Approximate values from a learned model for possibly hypothetical materials (not simulated directly)

ML-r2SCAN+rVV10 gives Y3ScS6 in P21/m a hole mass of 0.74 m_e.

ML-r2SCAN+U gives Ba2CeMgNi3P2O13 in R-3m a hole mass of 4.2 m_e.

ML-DFT (r2SCAN) gives La6Zn4O13 in Cm a hole mass of 1.45 m_e.

ML-r2SCAN+rVV10 predicts that Cs4RbNaLa2As4 in Ibam has a hole mass of 1.09 m_e.

ML-DFT (r2SCAN) gives Li3BAs2O8 in P-1 a hole mass of 9.4 m_e.

ML-r2SCAN+rVV10 predicts that C9F16N2O3 in P-1 has a hole mass of 15.8 m_e.

ML-r2SCAN+U gives CuCdF4 in I4/mcm a hole mass of 14.4 m_e.

ML-DFT (r2SCAN) predicts that SrAl2Te2Se2 in Cccm has a hole mass of 0.70 m_e.

ML-r2SCAN+rVV10 gives K3Nb3Cu14SiS18 in Pmn21 a hole mass of 3.3 m_e.

ML-DFT (r2SCAN) gives Ba31YO31N in R3m a hole mass of 5.0 m_e.

ML-r2SCAN+rVV10 gives CoPS4 in C2/m a hole mass of 1.33 m_e.

ML-r2SCAN+U predicts that Mg2Mn3V2I8Cl6 in P-3 has a hole mass of 8.4 m_e.

ML-r2SCAN+U gives Rb4Mg3MnF12 in P2 a hole mass of 32 m_e.

ML-r2SCAN+rVV10 gives C5H5P5O2 in P-1 a hole mass of 4.0 m_e.

ML-r2SCAN+rVV10 gives AuMg2AlTe4 in I-42m a hole mass of 0.89 m_e.

ML-r2SCAN+U gives CdB4O8 in P-1 a hole mass of 6.0 m_e.

ML-r2SCAN+rVV10 gives Cs4Rb2Ga3Br10F5 in P-1 a hole mass of 8.6 m_e.

ML-r2SCAN+U gives CrSnSbO6 in P-31c a hole mass of 6.9 m_e.

ML-DFT (r2SCAN) predicts that Ag2InAlO4 in C2/c has a hole mass of 1.75 m_e.

ML-r2SCAN+rVV10 predicts that C10H21Cl2N3 in P21 has a hole mass of 11.7 m_e.

ML-r2SCAN+rVV10 predicts that Cs2Na5O2Br3 in P63mc has a hole mass of 12.6 m_e.

ML-DFT (r2SCAN) gives BaNiSn2F8 in P1 a hole mass of 4.9 m_e.

ML-DFT (r2SCAN) predicts that Tm2ZnO4 in Pnma has a hole mass of 2.28 m_e.

ML-r2SCAN+U+rVV10 gives NbF4 in Fmm2 a hole mass of 7.4 m_e.